ML estimates for materials that may not exist

According to ML-r2SCAN+rVV10, Zr(0001) on ZrC(110) (rock salt structure) (remark: this method failed a lab check) has a work of separation of 4.72 J/m2.
According to ML-r2SCAN+rVV10, Ni(001)/rock salt-type HfC(001) (remark: this method failed a lab check) has a work of separation of 3.36 J/m2.
According to ML-r2SCAN+rVV10, Zn(0001) on LaOCl(001) (matlockite structure) (remark: this method failed a lab check) has a work of separation of 0.31 J/m2.
At the ML-r2SCAN+rVV10 level, Os(0001) on VB(111) (CrB structure) (remark: this method failed a lab check) shows a work of separation of 5.55 J/m2.
According to ML-r2SCAN+rVV10, Cu<sub>3</sub>Au(111)/Si-ended W5Si3-type W<sub>5</sub>Si<sub>3</sub>(110) (remark: this method failed a lab check) has a work of separation of 2.74 J/m2.
At the ML-r2SCAN+rVV10 level, Re(0001)/Nb-ended 211 MAX-type Nb<sub>2</sub>AlC(0001) (remark: this method failed a lab check) shows a work of separation of 5.61 J/m2.
According to ML-r2SCAN+rVV10, Sb(0001)/delafossite-type PtCoO<sub>2</sub>(11−20) (remark: this method failed a lab check) has a work of separation of 1.12 J/m2.
According to ML-r2SCAN+rVV10, Sb(0001)/zircon-type ScPO<sub>4</sub>(100) (remark: this method failed a lab check) has a work of separation of 0.29 J/m2.